Estimates, from a fitted model

Table. ML-estimated linear thermal expansion coefficient [ppm/K].
ZrFe4C5: 9.4
strontium nitride (Sr3N2): 15.6
ScRb3O3: 21.1
W2Re6Mn3O24: 6.1
Rb0.97Cs0.03I: 42.0
Lu2Ga2P6TeO24: 8.1
tricobalt nitride (Co3N): 12.5
Mn13N2: 14.7
GaYSb2: 13.2
NiKI2Br: 29.7
PbCrTeO6: 7.5
Er3As2: 11.4
Ta0.83Zr0.17C: 7.1
Ni3AlHf4: 9.6
In3AlTb3As7: 10.2
TaBe2N3: 6.4
TiGaAgO4 (No. 33): 6.3
Pt0.32Ir0.68: 6.9
Cs7La5O2: 35.1
Sn0.8Pb0.2O: 16.1
Pd3Ho2Cl2O5 (No. 139): 10.9
BiMg3: 20.9
Ba0.95Sr0.05LiF2.8O0.1 (No. 221): 27.3
Zr6AlSi2: 9.1
MgNiSiO4: 9.9
Zr2SeY: 10.5
NaCSO: 26.6
Ti0.19Fe2.81O4: 10.8
Ir0.8Cu0.2O2: 5.7
OW: 6.7
Pb0.7Ca0.3Se (No. 225): 18.4
WTiSrO6 (No. 149): 8.2